# Neural-network predictions (not first-principles results)

[an ML model of a calculation of effective masses (r2SCAN on HSE06's structure, without spin-orbit coupling)] Co3ScO6 (space group C2/m): mean hole mass = 4.3 mₑ
[ML-HSE06 with spin-orbit coupling where it matters, averaged at 300 K, over all directions] CsSc2Zr2N5 (space group P63/mmc): mean hole mass in HSE06 = 0.85 mₑ
[ML-r2SCAN+rVV10] Ge5Cd2P4O2 (space group C2/m): hole mass = 0.50 m_e
[ML-r2SCAN+rVV10] Si3H7N3O5 (space group C2/c): hole mass = 8.3 m_e
[ML-r2SCAN+rVV10] PuHgSbTeO8 (space group Cmm2): hole mass = 13.2 m_e
[ML-r2SCAN+U] NaSmCoPaO6 (space group P21): hole mass = 3.9 m_e
[ML-r2SCAN+rVV10] C9H16O (space group P31): hole mass = 13.4 m_e
[ML-r2SCAN] NiTe4O12 (space group P1): hole mass = 3.6 m_e
[ML-r2SCAN] SrCaO2 (space group Pnma): hole mass = 2.09 m_e
[ML-r2SCAN] KPtO2 (space group Cmcm): hole mass = 1.36 m_e
[ML-r2SCAN] SrZn2Sb2 (space group P-3m1): hole mass = 0.267 m_e
[ML-r2SCAN+rVV10, averaged at 300 K] Mg3Cd2Se5 (space group I-4m2): mean hole mass = 1.09 mₑ
[ML-r2SCAN+rVV10] Na2Ag3Te10Br5 (space group P21/c): hole mass = 1.34 m_e
[ML-r2SCAN+rVV10] Mg4HgTe5 (space group I-4): hole mass = 0.99 m_e
[ML-r2SCAN] K4Sb3Te4AsO24 (space group Cc): hole mass = 8.1 m_e
[ML-r2SCAN] YMgLa5O10 (space group P21/c): hole mass = 3.13 m_e
[ML-r2SCAN+U+rVV10] AgCrI4 (space group C2/m): hole mass = 0.78 m_e
[ML-r2SCAN+rVV10] C14H15Te3O3 (space group P-1): hole mass = 2.63 m_e
[ML-r2SCAN+rVV10] KAlSe2 (space group I4/mcm): hole mass = 1.12 m_e
[ML-r2SCAN+rVV10] LaTaON2 (space group Ima2): hole mass = 1.01 m_e
[ML-r2SCAN+U] Sr2NbMoO6 (space group I4/m): hole mass = 2.37 m_e
[ML-r2SCAN] La2Mo4S15 (space group P-1): hole mass = 4.1 m_e
[ML-r2SCAN+rVV10, averaged at 300 K] AgHoMo2O8 (space group C2/m): mean hole mass = 4.3 mₑ
[ML-r2SCAN] SrMnZrTiO6 (space group P21): hole mass = 11.4 m_e
[ML-r2SCAN] SrYbSn4N7 (space group P63mc): hole mass = 2.55 m_e
[ML-r2SCAN+rVV10] BaGa2SiS6 (space group P1): hole mass = 1.91 m_e
[ML-r2SCAN+rVV10] C7H6Br2O8 (space group C2): hole mass = 6.7 m_e
[ML-r2SCAN+U+rVV10] TlNpSnBr6 (space group C2): hole mass = 8.4 m_e
[ML-r2SCAN+rVV10] C6H18I2N2 (space group P21/c): hole mass = 4.8 m_e
[ML-r2SCAN] BPH (space group R3m): hole mass = 0.60 m_e
[ML-r2SCAN] KHgF3 (space group P212121): hole mass = 2.66 m_e
[ML-r2SCAN] NbKSO4 (space group Cmcm): hole mass = 1.26 m_e